{"compound": "Pt5Au", "space_group": "Pmmn", "method": "ML-r2SCAN meta-GGA", "shear modulus [GPa]": 44}